{"compound": "triclinic WHf15O9N16", "space_group": "P1", "method": "ML-r2SCAN meta-GGA", "shear modulus [GPa]": 103}
{"compound": "amorphous Bi18Nb16Sb30Te36", "method": "ML-r2SCAN+rVV10", "remark": "a learned potential made the glass", "density [g/cm³]": 6.52}